# Machine-learning estimates for known or invented materials

| Crystal | Space group | Case | Functional | Remark | Result |
|---|---|---|---|---|---|
| PbSn0.25Ti0.75O3/SrHf0.5Sn0.5O3 heterojunction, coherently strained to (001)-oriented BiScO3 | - | - | an ML model of a dielectric-dependent hybrid + spin-orbit coupling | this method failed a lab check | CBM of the second layer relative to the first layer 2.80 eV |
| Ga3S2SbSe | Cm | - | ML-r2SCAN+rVV10 | - | bulk modulus B 41.3 GPa |
| Si24.4Ti6.4Al3O66.2 glass | - | - | ML-r2SCAN meta-GGA | a learned potential made the glass | zero-frequency dielectric constant 5.29 |
| IrTa2O7 | Pnma | (201) surface | an ML model of the study of adsorption in HSE06 (starting from r2SCAN's structures) | - | CO adsorption energy (HSE06) -2.15 eV |
| As4B2GeO13Si | P1 | - | ML-HSE06 hybrid DFT | - | static k value 4.66 |
| Lu6MgTi12Cd4O38 | Ama2 | - | ML-DD-r2SCANH with spin-orbit coupling | - | estimated VBM–CBM gap 5.01 eV |
| Li6MgSe4 | P-42m | - | ML-r2SCAN meta-GGA | - | ε∞ (r2SCAN) 4.08 |
| FMnPSr | P4/nmm | - | ML-r2SCAN meta-GGA | - | electron band mass 3.6 m_e |
| crystalline Nb3Ru on amorphous HfSiO4 | - | - | ML-r2SCAN meta-GGA | a learned potential made the glass; this method failed a lab check | WF_eff 4.18 eV |
| Al3BiCs2K4O9(015) slab | Immm | - | ML-r2SCAN meta-GGA | - | E_vac − E_VBM 3.17 eV |
| La2P4PtZn3 | P-4m2 | - | ML-r2SCAN meta-GGA | - | shear modulus 36.0 GPa |
| HfIn6Zr | Pm-3m | - | ML-r2SCAN meta-GGA | without LO-TO splitting | ω_max(Γ) 178 cm^-1 |
| F28K12MnPb3 | Immm | - | ML-HSE06 hybrid DFT | - | estimated VBM–CBM gap 3.25 eV |
| Al0.625Ga0.375As0.8125P0.1875/InGaP (In content 37.5%) heterojunction, coherently strained to (001)-oriented GaAs | - | - | ML-HSE06 + spin-orbit coupling | this method failed a lab check | CBM of the second layer relative to the first layer 0.00 eV |
| PdW5Si4 | Pmm2 | - | ML-r2SCAN meta-GGA | - | formation energy from the elements -0.18 eV per atom |
| ZrZnGa | Pnma | neutral Zr vacancy, Zr-rich | ML-r2SCAN meta-GGA | - | defect formation enthalpy ΔHf 2.96 eV |